Surrogate-model predictions

Task: estimate the surrogate r²SCAN+rVV10 result for the Fddd TiGe₂(010)/Pnnm FeAs₂(101) interface (remark: this method failed a lab check: work of separation).
Answer: work per unit area to separate the interface into two free surfaces 2.17 J m⁻²

Task: estimate the surrogate r²SCAN+rVV10 result for the R3̄m KHoS₂(101̄4)/Fm3̄m HgF₂(110) interface.
Answer: work per unit area to separate the interface into two free surfaces 1.42 J m⁻²

Task: estimate the surrogate r²SCAN+rVV10 result for the C2/m NbAs₂(201̄)/P3̄m1 BaMg₂Bi₂(0001) interface (remark: this method failed a lab check: work of separation).
Answer: work per unit area to separate the interface into two free surfaces 1.08 J m⁻²

Task: estimate the surrogate r²SCAN+rVV10 result for the P6₃/mmc Zr(101̄1)/Pnnm PtGe₂(010) interface.
Answer: work per unit area to separate the interface into two free surfaces 3.24 J m⁻²

Task: estimate the surrogate r²SCAN+rVV10 result for the P6₃mc CdSe(112̄0)/Fd3̄m C(110) interface.
Answer: work per unit area to separate the interface into two free surfaces 1.21 J m⁻²

Q: What does surrogate r²SCAN+rVV10 give for the P6₃/m Ba₄Ta₂O₉(101̄0)/F4̄3m NbFeSb(110) interface?
A: The work per unit area to separate the interface into two free surfaces is 0.84 J m⁻².

Task: estimate the surrogate r²SCAN+rVV10 result for P4/mbm YB4(100) on Im-3m Ta(111).
Answer: work per unit area to separate the interface into two free surfaces 3.34 J m⁻²

Q: What does surrogate r²SCAN+rVV10 give for the Pnma Co₂Si(100)/P4/mmm MnPt(110) interface?
A: The work per unit area to separate the interface into two free surfaces is 4.25 J m⁻².